Machine-learning estimates, not calculations

ML-estimated r2SCAN+rVV10 run on tetragonal PdHg(101)/tetragonal Mo3B2(100) stack finished: ideal work of separation (W_sep) = 2.97 J/m²
ML-estimated r2SCAN+rVV10 run on orthorhombic dicobalt silicide (100)/tetragonal zirconia(001) stack (remark: this method failed a lab check: work of separation) finished: ideal work of separation (W_sep) = 2.07 J/m²
ML-estimated r2SCAN+rVV10 run on P213 PdGa(110) on Pm-3m CsCl(110) (remark: this method failed a lab check: work of separation) finished: ideal work of separation (W_sep) = 0.44 J/m²
ML-estimated r2SCAN+rVV10 run on hcp osmium(0001)/L12 HfIr3(110) stack finished: ideal work of separation (W_sep) = 5.28 J/m²
ML-estimated r2SCAN+rVV10 run on cubic V3Ge(110)/cubic copper niobium sulfide (110) stack (remark: this method failed a lab check: work of separation) finished: ideal work of separation (W_sep) = 3.09 J/m²
ML-estimated r2SCAN+rVV10 run on Fd-3m ZrW2(111) on P63/mmc Mo2GaC(0001) finished: ideal work of separation (W_sep) = 6.65 J/m²
ML-estimated r2SCAN+rVV10 run on Chevrel-phase Mo3Te4(01-12)/cubic germanium(110) stack (remark: this method failed a lab check: work of separation) finished: ideal work of separation (W_sep) = 0.84 J/m²
ML-estimated r2SCAN+rVV10 run on tetragonal lanthanum copper oxysulfide (102)/tetragonal barium tungstate (001) stack finished: ideal work of separation (W_sep) = 0.75 J/m²
ML-estimated r2SCAN+rVV10 run on hexagonal zinc(0001)/MAX-phase Ti2GaN(0001) stack finished: ideal work of separation (W_sep) = 3.36 J/m²
ML-estimated r2SCAN+rVV10 run on rhombohedral Ge4As2Te7(0001)/monoclinic calcium orthovanadate (100) stack finished: ideal work of separation (W_sep) = 0.37 J/m²
ML-estimated r2SCAN+rVV10 run on cubic lithium selenide (110)/half-Heusler VFeSb(110) stack finished: ideal work of separation (W_sep) = 1.48 J/m²
ML-estimated r2SCAN+rVV10 run on hexagonal Pt2B(10-10)/hexagonal ruthenium(0001) stack finished: ideal work of separation (W_sep) = 4.26 J/m²